{"formula": "NaSbTl2", "sg": "C2/c", "case": "(001) surface, from the bulk band edges", "xc": "ML-HSE06", "CBM depth below vacuum [eV]": 3.11}
{"formula": "Cr1 F6 In1 Zn1", "sg": "P312, #149", "case": "(11-20) facet, from the bulk band edges", "xc": "ML-HSE06", "CBM depth below vacuum [eV]": 2.92}